Estimated by a model fitted to DFT

Formula & Symmetry & System & Functional & Pair binding energy (neutral pair from neutral constituents, positive means attraction) [eV] \\
\hline
InGaZnO$_{4}$ (indium gallium zinc oxide) & P2/m, no. 10 & nearest-neighbor $\mathrm{As_{In}}$–$\mathrm{Sc_{In}}$ pair, long-range-ordered alloy & surrogate HSE06 & 0.13 \\